Crystal	Symmetry	Theory	Remark	Result
Al2O3 with a CdZn overlayer	-	ML-r2SCAN	a learned potential made the glass; this method failed a lab check	effective work function 3.77 eV
amorphous Ga36Ge13Si7S44	-	an ML model of a learned potential	-	density 3.56 g/cm³
non-crystalline GeO2-doped HfO2 (11 mol% GeO2)	-	ML-r²SCAN+rVV10	a learned potential made the glass	formation energy -3.51 eV/atom
Rb4AgAu3	Im-3m	ML-r2SCAN	-	estimated band gap 0.00 eV